Surrogate-model predictions

4H-silicon carbide, complex formed by C-site As and C-site vanadium; estimated HSE06 (remark: shallow levels aren't counted); (2+/+) charge transition level below the CBM 1.61 eV
monoclinic HfO2 in P21/c, sodium in place of one hafnium atom paired with an O_Hf substitution; ML-estimated HSE06 (remark: shallow levels aren't counted); location of ε(-1/-2) above the valence band edge 1.95 eV
cubic BAs in F-43m, C_As-Cr_i pair; ML-HSE06 (remark: shallow levels aren't counted); 0/-1 charge-state transition energy above the VBM 1.81 eV
rutile (TiO2), F on O's site next to Ni on Ti's site; ML-predicted HSE06; binding energy of the pair in charge state -2 0.16 eV
α-Al2O3 in R-3c, Cl replacing an O atom next to P substituting for Al; ML-HSE06; binding energy (positive if they attract) (Fermi level at the conduction band's bottom) 2.82 eV
Ga2O3 in C2/m, bromine hopping via vacancies, β-phase, on O's site, paired with a vacancy of O, charge +1; surrogate r2SCAN; long-range migration barrier 3.43 eV
GaAs, Cl on As moving with a neighbouring V_As [-1], zinc-blende; ML-predicted r2SCAN; migration barrier 2.8 eV
hafnon, HfSiO4, Ti interstitial [0]; ML-estimated r2SCAN; migration enthalpy 0.74 eV
rutile GeO2, Al_Ge substitutional defect immediately neighbouring one Mg atom in place of a host Ge atom; ML-estimated HSE06; binding energy of the -3 complex -0.84 eV
cubic Y2O3, Sn substituting for Y beside Li in place of one Y atom; ML-predicted HSE06 (remark: shallow levels aren't counted); thermodynamic charge transition level (0/-1) from the valence band 1.2 eV
diamond cubic Si in Fd-3m, Ge_Si-O_Si complex; ML-predicted HSE06; binding energy (Fermi level at mid-gap) 0.43 eV
C, mobile interstitial Y in the +3 charge state, diamond-cubic; surrogate r2SCAN; migration barrier 2.7 eV